crystal & space group & system & functional & remark & result \\
\hline
tetragonal Hf4NiTe3 & P4/nmm & - & ML-HSE06 & - & predicted band gap 0.0 eV \\
KCa5Mg5AlSi12O36 & C2 & Cl on O's site, in the growth that favours it most & ML-r2SCAN with HSE06 band edges & further charges may be stable & formation energy with Fermi level in mid gap 1.5 eV \\
rhombohedral NiPSe3 & R-3 & - & ML-r2SCAN+rVV10 & - & bulk modulus 36 GPa \\
orthorhombic AlKC4O8 & Pma2 & - & ML-r²SCAN & - & hole mass 7 m_e \\
monoclinic CuH7C7Br3N5 & C2/m & N self-interstitial (N_i) & ML-DD-RSH-CAM & further charges may be stable & transition level above valence band (0/-1) 2.9 eV \\
GdTaSiN4 & Ama2 & - & ML-r2SCAN+rVV10 & - & formation energy -1.5 eV/atom \\
Sr3HfO5 & P4/ncc & - & ML-HSE06 & - & formation energy -3.1 eV/atom \\
monolayer h-BN on Mo(110) & - & - & ML-r2SCAN+rVV10 with HSE06 band edges & this method failed a lab check & electron barrier 2.1 eV \\
orthorhombic La2Se2S & Immm & at 300 K & ML-r2SCAN+rVV10 & - & isotopically pure lattice thermal conductivity 5 W/(m K) \\
tetragonal Pd2MgLa3 & P4/mmm & - & ML-r²SCAN & - & plasma frequency 4.0 eV \\
Mo host with Sb solute at T = 550 K & - & - & ML-r²SCAN & - & free energy of segregation to grain boundaries -1.1 eV \\
β-Al1.25In0.25Ga0.5O3/β-Al1.25In0.5Ga0.25O3 heterojunction on a (001) β-Al0.5Ga1.5O3 substrate & - & - & an ML model of a dielectric-dependent hybrid + spin-orbit coupling & this method failed a lab check & hole barrier from the first layer into the second -0.2 eV \\
cubic WV63N64 & Fm-3m & (5 5 1) face & ML-r²SCAN & - & surface energy 2.3 J/m2 \\
Cu (111)/FeB-structured TiSi (110) stack & - & - & ML-r2SCAN+rVV10 & this method failed a lab check & work of separation 2.9 J/m² \\
Li4UO5 & I4/m & N on O's site & ML-HSE06 & further charges may be stable & transition level above valence band (0/-1) 1.6 eV \\
P-3m1 TiSe2(0001) on I41/amd TaBO4(110) & - & - & ML-r2SCAN+rVV10 & this method failed a lab check & work of separation 0.2 J/m² \\